Surrogate-model predictions

Q: What does ML-r2SCAN+rVV10 give for C2/c Ta6S(10-1) on I4/mmm TiGa3(112)?
A: The work per unit area to separate the interface into two free surfaces is 3.2 J m-2.

Q: What does ML-r2SCAN+rVV10 give for the tetragonal Y2BiO2(103)/hexagonal AuSn(0001) interface?
A: The work per unit area to separate the interface into two free surfaces is 1.3 J m-2.

Task: estimate the ML-r2SCAN+rVV10 result for I4/mmm Pa(110) on Im-3m Mo(100).
Answer: work per unit area to separate the interface into two free surfaces 4.9 J m-2

Q: What does ML-r2SCAN+rVV10 give for the CsCl-type PrCd(100)/fluorite-type NiSi2(111) interface?
A: The work per unit area to separate the interface into two free surfaces is 2.8 J m-2.

Task: estimate the ML-r2SCAN+rVV10 result for Im-3m Mo(110) on C2/m NbTe2(20-1).
Answer: work per unit area to separate the interface into two free surfaces 2 J m-2

Task: estimate the ML-r2SCAN+rVV10 result for Im-3m K(110) on Fd-3m LaRh2(110).
Answer: work per unit area to separate the interface into two free surfaces 0.9 J m-2

Q: What does ML-r2SCAN+rVV10 give for the hexagonal YB2(10-10)/monoclinic TaS3(10-1) interface?
A: The work per unit area to separate the interface into two free surfaces is 2.7 J m-2.

Task: estimate the ML-r2SCAN+rVV10 result for the half-Heusler HoAuSn(110)/cubic BeS(110) interface.
Answer: work per unit area to separate the interface into two free surfaces 1 J m-2